# Machine-learning estimates for real and hypothetical materials

We ran ML-r2SCAN on amorphous cobalt-iron-germanium-phosphorus (47 at.% Co, 39 at.% Fe, 7 at.% Ge and 7 at.% P) (remark: a learned potential made the glass; the modulus is about 15% above a fully relaxed glass's) and found that its modulus of elasticity is 150 GPa.
When non-crystalline indium-titanium-silicon (9 at.% In, 7 at.% Ti and 84 at.% Si) is calculated with ML-r2SCAN+rVV10 (remark: a learned potential made the glass), the modulus of elasticity is 96 GPa.
When non-crystalline Sn20.9Ga11.4Zn4.4O63.3 is calculated with ML-r2SCAN+rVV10 (remark: a learned potential made the glass), the modulus of elasticity is 127 GPa.
When non-crystalline titanium-germanium-tellurium-selenium (7 at.% Ti, 35 at.% Ge, 52 at.% Te and 6 at.% Se) is calculated with ML-r2SCAN+rVV10 (remark: a learned potential made the glass), the modulus of elasticity is 26.1 GPa.
We ran ML-r2SCAN+rVV10 on non-crystalline arsenic-selenium-sulfur (11 at.% As, 46 at.% Se and 43 at.% S) (remark: a learned potential made the glass) and found that its modulus of elasticity is 11.0 GPa.
When non-crystalline B24.1Al8.9Si5.8O61.2 is calculated with ML-r2SCAN+rVV10 (remark: a learned potential made the glass), the modulus of elasticity is 44.4 GPa.
When non-crystalline silicon-antimony-tellurium-selenium (16 at.% Si, 11 at.% Sb, 54 at.% Te and 19 at.% Se) is calculated with ML-r2SCAN+rVV10 (remark: a learned potential made the glass), the modulus of elasticity is 16.2 GPa.
We ran ML-r2SCAN+rVV10 on non-crystalline Si25.7Al12.7O43.7N17.9 (remark: a learned potential made the glass) and found that its modulus of elasticity is 136 GPa.